tetragonal Ta2FeNi2 (space group P4/mbm, tetragonal)
functional: ML-r2SCAN
remark: without LO-TO splitting
highest Γ-point phonon frequency: 306 1/cm

rhombohedral LiSc4O5(OH)3 (space group R3m, rhombohedral)
functional: ML-r2SCAN
remark: without LO-TO splitting
highest Γ-point phonon frequency: 3033 1/cm

rhombohedral MgFeGaO4 (space group R3m, rhombohedral)
functional: ML-r2SCAN
remark: without LO-TO splitting
highest Γ-point phonon frequency: 693 1/cm

AgPtCo2Se4 (space group Amm2)
functional: ML-r2SCAN+rVV10
remark: without LO-TO splitting
highest Γ-point phonon frequency: 275 1/cm

orthorhombic Ru2Si3
functional: ML-r2SCAN
remark: without LO-TO splitting
highest Γ-point phonon frequency: 508 1/cm

hexagonal BaAs (space group P-62m, hexagonal)
functional: ML-r2SCAN+rVV10
remark: without LO-TO splitting
highest Γ-point phonon frequency: 235 1/cm

orthorhombic Y2Nb2Fe2Si2NiB4 (space group Pmmn, orthorhombic)
functional: ML-r2SCAN
remark: without LO-TO splitting
highest Γ-point phonon frequency: 710 1/cm

rhombohedral K2Mn3(HPO3)4 (space group R-3m, rhombohedral)
functional: ML-r2SCAN+U
remark: without LO-TO splitting
highest Γ-point phonon frequency: 2525 1/cm